compound	space group	theory	result
triclinic NiCr₂O₇	P1	ML-r2SCAN	static relative permittivity 7.0
tetragonal Ca₂CrTaO₆	I4/m	ML-r2SCAN+U	hole effective mass 4.4 mₑ